Machine-learning estimates for known or invented materials (not simulated directly)

ML-r2SCAN meta-GGA gives hexagonal Ge2Cu3Al (P6_3/mmc, no. 194) a R(450 nm) of 72 %.

ML-r2SCAN meta-GGA gives BaCu2(BO3)2 (I4/mcm) a predicted change in the smallest direct energy gap per unit volumetric strain of -0.6 eV.